ML-HSE06 + spin-orbit coupling gives the InAs0.25P0.75/In0.875Al0.125As0.5625Sb0.4375 heterojunction (substrate: GaSb(001)) (remark: this method failed a lab check) a hole barrier from the first layer into the second of -0.52 eV. ML-r²SCAN+rVV10 predicts that CsK6Th4TlSe12 (C2/m, #12) has a shear modulus of 16.6 GPa. ML-DFT-r2SCAN predicts that Ra3La2Mg9Hg3 (R-3m, #166) has a formation energy of -0.18 eV per atom. an ML model of the study of adsorption in HSE06+D4 (starting from r²SCAN+rVV10's structures) gives the (110) surface plane of Ga2SnS (I-42d, #122) an adsorption energy of CO by HSE06+D4 of -0.40 eV. ML-HSE06 + spin-orbit coupling gives the Si0.4375Ge0.5625/Si0.59375Ge0.40625 heterojunction (substrate: Si0.5625Ge0.4375(110)) (remark: this method failed a lab check) a hole barrier from the first layer into the second of 0.15 eV. an ML model of a learned potential predicts that amorphous As81Mg19 oxide has a density of 3.48 g/cm³. ML-DFT-HSE06 gives Sc3SbO6 (Ibca) a predicted band gap of 3.29 eV. ML-DFT-r2SCAN predicts that MnCo2Al5 (P4/mmm, #123) has a formation energy of -0.38 eV per atom. ML-DFT-HSE06 predicts that Tb2NI3 (Cmme) (remark: 4f levels left out) has a predicted band gap of 2.93 eV. ML-DFT-r2SCAN gives the (01-12) surface plane of Ca4Cr9 (R-3m, #166) a work function of 3.01 eV. an ML model of the study of a defect (r²SCAN+rVV10, against HSE06's band edges) gives a H interstitial defect (H_i) in ZrSnO3 (R-3, #148) (remark: further charges may be stable) a defect's formation energy in mid-gap, under the growth that favours it of 1.40 eV. ML-DFT-HSE06 predicts that antisite Te on the Ni sublattice (TeNi) in NiHfTeO6 (P-31c, #163) (remark: further charges may be stable) has a transition level above valence band (0/-1) of 3.70 eV. ML-r²SCAN with HSE06's shift gives Y2O3-doped ZrO2 glass (20.5 mol% Y2O3) (remark: a learned potential made the glass; this method failed a lab check) a predicted Tauc gap of 5.19 eV. ML-DFT-r2SCAN gives the (10-1) surface of V4SnTaN6 (C2) a surface energy of 1.06 J/m². ML-DFT-r2SCAN predicts that Rh at infinite dilution in simple hexagonal graphite (C) has a heat of solution from its element of 5.63 eV. ML-DFT-r2SCAN gives a-Al2O3 with a crystalline Ag3Ni overlayer (remark: a learned potential made the glass; this method failed a lab check) an effective work function of 4.48 eV.